At the ML-r²SCAN level, VTePd6 [P4/mmm] shows a reflectance at a wavelength of 450 nm of 58 %.
At the ML-r²SCAN level, Sc₄PSe₂ [Cmcm] shows a reflectance at a wavelength of 450 nm of 30 %.
At the ML-r²SCAN level, Ag₈Na₄Bi [I4/mmm] shows a reflectance at a wavelength of 450 nm of 61 %.
At the ML-r²SCAN level, MgFe₅Ag₄ [P4/mmm] shows a reflectance at a wavelength of 450 nm of 53 %.
At the ML-r²SCAN level, Y₆As₃Zn₂Se [C2/m] shows a reflectance at a wavelength of 450 nm of 34 %.
At the ML-r²SCAN level, Rh₅Pt [Cmmm] shows a reflectance at a wavelength of 450 nm of 78 %.
At the ML-r²SCAN level, SrLaZn10 [P-3] shows a reflectance at a wavelength of 450 nm of 65 %.
At the ML-r²SCAN level, Mg5Pd4Al [P4/mmm] shows a reflectance at a wavelength of 450 nm of 66 %.
According to ML-r2SCAN+rVV10, Sr₂YNi₃Sb₄ [P4̄m2] has a reflectance at a wavelength of 450 nm of 37 %.
At the ML-r²SCAN level, Mg₄RhPd [I422] shows a reflectance at a wavelength of 450 nm of 51 %.
At the ML-r²SCAN level, Si₃Ni₈Pt₄ [P4/mmm] shows a reflectance at a wavelength of 450 nm of 58 %.
At the ML-r²SCAN level, Nb2VRu5Bi2 [P4/mbm] shows a reflectance at a wavelength of 450 nm of 60 %.
According to ML-r²SCAN, Pd₅GaSb [P4/mmm] has a reflectance at a wavelength of 450 nm of 61 %.
According to ML-r²SCAN, Zn₆Cu₄Au₅F [I4̄m2] has a reflectance at a wavelength of 450 nm of 59 %.
According to ML-r²SCAN, Nb₄CrRh [P2/m] has a reflectance at a wavelength of 450 nm of 59 %.
At the ML-r²SCAN level, Pr₂Zn₆CuNi [P3m1] shows a reflectance at a wavelength of 450 nm of 57 %.